Estimates, from a fitted model

Columns: ML-estimated fundamental band gap [eV]; ML-estimated thermal conductivity [W m⁻¹ K⁻¹]
CoFeSe$_2$, 0.74, 3.54
Sr2NiAs2O8, 3.85, 2.35
BaKCO$_3$F, 6.29, 1.37
IrSb$_{0.94}$Sn$_{0.06}$Te, 0.56, 5.8
TlGeEuS$_4$ [P2$_1$], 1.74, 0.94
Zn$_{0.99}$Mn$_{0.01}$Hg$_3$O$_2$Cl$_4$, 2.75, 0.61
ErCeSe$_3$, 1.11, 0.94
PbCsSe$_4$As, 1.46, 0.472
Nb$_2$Sb$_2$PbO$_9$, 2.93, 1.26
YSrSi$_4$As$_7$, 1.20, 1.95
KLuSe$_{0.05}$S$_{1.95}$, 3.95, 3.32
Li$_2$P$_{0.3}$Ta$_{0.7}$S$_3$, 2.54, 1.31
Fe$_{0.6}$Ga$_{0.4}$VO$_4$, 1.93, 3.28
Zn$_2$NaBI$_2$O$_3$, 5.23, 1.84
La0.5Gd0.5CuTeO, 2.09, 1.83
In0.8Al0.2Sb, 0.55, 4.87
Sm2Cu0.8Mn0.2O4, 1.79, 3.33
LiLaTe2, 1.84, 1.35
BaYPO, 1.73, 2.09
Cu$_2$MnSn$_{0.9}$S$_4$Ge$_{0.1}$, 1.66, 2.64
LaZnCu0.04Ag0.96P2, 0.71, 1.85
Zn$_{0.05}$Ga$_{0.88}$Sb$_{0.95}$Te$_{0.12}$, 0.73, 5.7
Ga$_3$SbP$_{1.88}$As$_{0.12}$, 1.59, 10.2
LiY(VO3)4, 2.80, 2.90
SrScAg$_{0.02}$Cu$_{0.98}$S$_3$, 2.19, 1.67
PrNaTe$_3$, 0.77, 2.49
BaO6, 1.82, 1.08
NaSc3P2Se10, 1.66, 1.42
CuIn$_{0.72}$Al$_{0.28}$S$_2$, 1.81, 2.47
Cs$_2$O$_{0.85}$S$_{0.15}$, 1.80, 0.74
Si$_{0.91}$Sn$_{0.09}$, 0.88, 22.8
Cu$_2$CaGeSe$_4$, 1.82, 0.94